Estimated by a model fitted to DFT

## PdCu₃(100) on top of NiSi₂(110)
surrogate r2SCAN+rVV10 results
work of separation per unit area: 3.19 J/m2

## Ta₃B₂(100) on top of NaBr(100)
surrogate r2SCAN+rVV10 results
remark: this method failed a lab check: work of separation
work of separation per unit area: 0.58 J/m2

## NbAu₂(101̄0) on top of cubic GaN(111)B
surrogate r2SCAN+rVV10 results
remark: this method failed a lab check: work of separation
work of separation per unit area: 4.07 J/m2

## TaSe₃(001) on top of BaBiO₃(111)
surrogate r2SCAN+rVV10 results
remark: this method failed a lab check: work of separation
work of separation per unit area: 0.86 J/m2

## Ni(111) on top of TiSi-ended Mn5Si3-type Ti₅Si₃(0001)
surrogate r2SCAN+rVV10 results
remark: this method has passed no lab check, and failed one on pairs that react
interface separation energy: 4.3 J/m2

## P63/mmc Sm(0001) on Fdd2 Sr3As4(010)
surrogate r2SCAN+rVV10 results
remark: this method failed a lab check: work of separation
work of separation per unit area: 1.53 J/m2

## SiO₂(001) [I4̄2d] on top of K₂PtS₂(001)
surrogate r2SCAN+rVV10 results
work of separation per unit area: 0.78 J/m2

## CdP₂(010) on top of AgYTe₂(001)
surrogate r2SCAN+rVV10 results
work of separation per unit area: 0.56 J/m2

## Cs(110) on top of InP(110)
surrogate r2SCAN+rVV10 results
remark: this method failed a lab check: work of separation
work of separation per unit area: 0.79 J/m2

## Ni(001) on top of orthorhombic perovskite-type LaInO₃(010)
surrogate r2SCAN+rVV10 results
remark: this method failed a lab check: a work of adhesion's change between two substrates
interface separation energy: 2.49 J/m2

## P63/mmc Cd(0001) on P-3m1 Ag2BaS2(0001)
surrogate r2SCAN+rVV10 results
remark: this method failed a lab check: work of separation
work of separation per unit area: 0.93 J/m2

## Li(111) on top of Na(110)
surrogate r2SCAN+rVV10 results
work of separation per unit area: 0.61 J/m2

## Fe₃C(110) on top of BaMg₂P₂(101̄1)
surrogate r2SCAN+rVV10 results
remark: this method failed a lab check: work of separation
work of separation per unit area: 1.41 J/m2

## WC(101̄0) on top of BaMoO₃(100)
surrogate r2SCAN+rVV10 results
work of separation per unit area: 3.22 J/m2

## PdGe(111) on top of Pm(0001)
surrogate r2SCAN+rVV10 results
work of separation per unit area: 3.16 J/m2

## V₂AlC(0001) on top of CoGa(110)
surrogate r2SCAN+rVV10 results
work of separation per unit area: 4.75 J/m2

## Tm(101̄0) on top of YSi(010)
surrogate r2SCAN+rVV10 results
work of separation per unit area: 2 J/m2

## P-6m2 LiPd(10-11) on P4/nmm HfSiS(001)
surrogate r2SCAN+rVV10 results
work of separation per unit area: 1.3 J/m2

## F-43m LiAlSi(110) on Pnma SrSnO3(001)
surrogate r2SCAN+rVV10 results
work of separation per unit area: 2.15 J/m2

## hexagonal NbN(101̄0) on top of Ca₂ZnN₂(001)
surrogate r2SCAN+rVV10 results
remark: this method failed a lab check: work of separation
work of separation per unit area: 0.97 J/m2

## Im-3m Ta(110) on Fddd RuAl2(001)
surrogate r2SCAN+rVV10 results
remark: this method failed a lab check: work of separation
work of separation per unit area: 4.29 J/m2

## CoSi(100) on top of Ba₂In₂O₅(100)
surrogate r2SCAN+rVV10 results
remark: this method failed a lab check: work of separation
work of separation per unit area: 2.38 J/m2

## Pm-3m Cu3Au(100) on Pm-3m SrHg(100)
surrogate r2SCAN+rVV10 results
work of separation per unit area: 2.24 J/m2

## Be(101̄1) on top of Mg(101̄0)
surrogate r2SCAN+rVV10 results
work of separation per unit area: 1.78 J/m2